Rough figures, taken from calculations and perturbed at random.

Within the approximate DFT (r2SCAN) approximation, the E$_{seg}$ (relative to bulk Si$_{0.5}$Ge$_{0.5}$) for the Si$_{0.5}$Ge$_{0.5}$/Si(111) heterojunction with In on an interfacial Ge or Si site (0.65×10¹⁴ per cm²) (remark: the alloy is an ordered stand-in) takes the value about -0.01 eV.
Going by approximate r2SCAN (VASP, relaxed), the impurity segregation energy from the bulk for the selenium dopant replacing germanium at site 1 of atomic plane 4 (coordinated by 4 Ge) at the interface between germanium and amorphous Ti$_{0.50}$Ge$_{0.50}$, sample 1 should be about -0.24 eV.
Approximate PBE0 puts the pairing energy (positive = bound) for F$_\text{i}$′ + F$_\text{i}$′ -> (F$_\text{i}$–F$_\text{i}$)′′ for the complex formed by fluorine in an interstitial position and fluorine in an interstitial position in monoclinic InGaZnO$_{4}$ (P2/m, an ordered alloy) (remark: F_i can rearrange into a lower defect) at 0.70 eV.
For substitutional S on Ge or Si sites at the Si/Si$_{0.75}$Ge$_{0.25}$(001) heterointerface (1.66×10¹⁴ per cm²) (remark: the alloy is an ordered stand-in), the energy at the Ge site in the second atomic layer of Si$_{0.75}$Ge$_{0.25}$ relative to the main interface site at the approximate DFT (r2SCAN) level of theory is 0.03 eV.
According to approximate DFT (r2SCAN), the migration barrier E$_{m}$ in the [0 1 0] direction for Hf migration by the interstitial mechanism in YF3 (Pnma, orthorhombic, charge +2) (remark: At the highest saddle the closed shell isn't the lowest electronic state) equals about 1.35 eV.
This section concerns Se replacing N at the interface between In$_{0.25}$Ga$_{0.75}$N and the GaN(0001) substrate (2.85×10¹⁴ per cm²), whose E$_{seg}$ (relative to bulk GaN) in approximate hybrid DFT (HSE06) is about -0.4 eV.
The entry for substitutional Sn on Si site 1 (2 Ti and 5 Si neighbors) in layer 1 of the a-Ti$_{0.62}$Si$_{0.38}$/Si interface (sample 2) records the approximate HSE06 (VASP, unrelaxed, k points: 2, spin orbit: False) shift in the Schottky barrier for electrons as 0.0 eV.
The ε(2+/+) − E$_{v}$ for the complex formed by an aluminum atom occupying a boron lattice site and a boron-on-nitrogen antisite defect in h-BN (P6$_{3}$/mmc), according to approximate hybrid DFT (HSE06), is about 0.7 eV.
We consider the complex formed by a calcium atom occupying a gallium lattice site and a zinc atom occupying a gallium lattice site in wurtzite GaN, for which the approximate hybrid DFT (HSE06) pairing energy (positive = bound) for Fermi level in the middle of the gap is -0.2 eV.
The free energy change per solute atom on segregation from the bulk to grain boundaries obtained with approximate DFT (r2SCAN) for Ru in the W matrix (T = 700 K) is about -1.4 eV.
The table lists the approximate hybrid DFT (HSE06) partition energy ΔE$_{part}$ (in Ge relative to in Si) for interstitial O at the Ge/Si(001) interface (1.69×10¹⁴ per cm²) (remark: a nearly equal site gives another shift) as 1.58 eV.
